Predictions of a model fitted to DFT for possibly hypothetical materials (not simulated directly).

ML-r²SCAN+rVV10 run on NbAu₂ (101̄1) [P6/mmm] deposited on SrTiN₂ (001) [P4/nmm] (remark: this method failed a lab check) finished: work of separation (WoS) = 1.52 J m⁻²
ML-DFT (r2SCAN) run on amorphous Ta58W17B25 (remark: a learned potential made the glass) finished: energy of formation from the elements = -0.09 eV/atom
ML-DFT (r2SCAN) run on Ti₅Nb₂Ni (space group I4/mmm) finished: predicted bandgap = 0.00 eV
ML-DFT (r2SCAN) run on Zr₃O₃N₂ (space group C2) finished: E_f = -2.86 eV/atom
ML-r²SCAN+rVV10 with HSE06 band edges run on Ga (010)/HfSiO₄ (100) finished: Schottky barrier height for electrons = 2.51 eV
ML-r²SCAN, quasi-harmonic to first order run on MoRe₈C (space group Pmn2₁) finished: mean linear thermal expansion coefficient at 300 K from r2SCAN = 5.3 10⁻⁶/K
ML-DFT (r2SCAN) run on Mg₈Sc₂NbNiRh₈ (space group P1), neutral vacant Nb site, Nb-rich finished: formation enthalpy = 2.66 eV
ML-r²SCAN with HSE06 band edges run on Li3VSeS3 (space group C2), interstitial Li (remark: further charges may be stable) finished: (0/+1) donor level above the valence band = 1.90 eV
ML-DFT (r2SCAN) run on V₂CrAs₆O₁₅ (space group P1̄) finished: modulus of rigidity = 23.7 GPa
ML-DFT (r2SCAN) run on Ti₂MnAl (110) surface (space group F4̄3m) finished: surface formation energy = 1.97 J m⁻²
ML-hybrid DFT (HSE06) run on TiGeO₄ (space group Cmcm), vacant O site (remark: further charges may be stable) finished: (−1/0) acceptor level above the valence band = 3.26 eV
ML-r²SCAN+rVV10 run on ZnCd2Cu6Sb2P (space group Pbcm), (120) surface finished: workfunction = 4.56 eV